Approximate values: calculated results with some random noise added.

This section concerns Er$_3$Si$_5$/Si (111), with Y segregation (remark: this method failed its lab check; 4f levels left out), whose Schottky barrier to the conduction band in approximate r²SCAN with HSE06 band edges is about 0.23 eV.
Approximate DFT (r2SCAN) relative energy (substituting for P in atomic layer 3 of In$_{0.5}$Ga$_{0.5}$P, vs. main interface site) for the In$_{0.5}$Al$_{0.5}$P/In$_{0.5}$Ga$_{0.5}$P(001) heterostructure with an interfacial P atom replaced by Sb (at a coverage of 1.55 × 10¹⁴ atoms cm⁻²): -0.02 eV.
If approximate r²SCAN (VASP, relaxed) is used for selenium incorporated interstitially in an amorphous Ti$_{0.50}$Si$_{0.50}$ film contacting Si (site 2 of sample 1, with 2 titanium and 6 silicon neighbors), the resulting shift in the Schottky barrier for electrons is 0.0 eV.
In the case of MgEr on c-BN(001) (remark: this method failed its lab check; 4f levels left out), the Schottky barrier to the valence band from approximate r²SCAN with HSE06 band edges is about 2.45 eV.
